Surrogate-model predictions for possibly hypothetical materials.

AgAlTeS (Cc), (010) surface, from the bulk band edges; ML-r²SCAN; IP 5.73 eV
CrNi3 (Pm-3m, #221); ML-r²SCAN; shear modulus of elasticity 101 GPa
CrInAs (Pmn21); ML-HSE06; estimated VBM–CBM gap 0.00 eV
Sr2ZnUO6 (Fm-3m, #225), oxygen diffusion via vacancies, ion charge: -2, path: the easiest; ML-r²SCAN on a learned potential's paths; activation energy for migration 0.56 eV
SnWO4 (stannous tungstate) (I4_1md, #109); ML-HSE06; effective mass of holes 1.08 mₑ
PtAg8 (I4/mmm); ML-r²SCAN; bulk resistivity at room temperature 2.87 μΩ-cm
Zr24Co5 (P1, #1); ML-r²SCAN; compression modulus 98 GPa
amorphous Ta85Ti15 oxide; ML-r²SCAN with HSE06's shift (remark: a learned potential made the glass; this method failed a lab check); estimated optical band gap (Tauc) 4.48 eV
Fe(110) on CaF2(111) (fluorite structure); ML-r²SCAN+rVV10 (remark: this method failed a lab check); ideal work of separation 0.55 J/m2
HfO2 (hafnia) (Pbcn, #60), F_{O}, in the growth that favours it most; ML-r²SCAN with HSE06 band edges (remark: further charges may be stable); formation energy (EF = Eg/2) -1.45 eV
CoS2O6F2 (cobalt(II) fluorosulfate) (P-3, #147), at 300 K; ML-r²SCAN+U+rVV10; κ_lat without phonon-isotope scattering 2.10 W/(m·K)
amorphous Co71B18Zr11; ML-r²SCAN (remark: a learned potential made the glass); energy of formation -0.06 eV/atom
Pm-3m FeRh(110) on F-43m AlSb(110); ML-r²SCAN+rVV10 (remark: this method failed a lab check); ideal work of separation 2.28 J/m2
film of TiSb on ZnTe(001); ML-r²SCAN; interfacial energy γ 0.66 J/m2
Yb(SeO3)Cl (Pnma); ML-HSE06; estimated VBM–CBM gap 4.14 eV
GaP/Al0.8125Ga0.1875As on In0.25Ga0.75As(110); ML-HSE06 with spin–orbit coupling (remark: this method failed a lab check); band offset CBM(Al0.8125Ga0.1875As) − CBM(GaP) 0.35 eV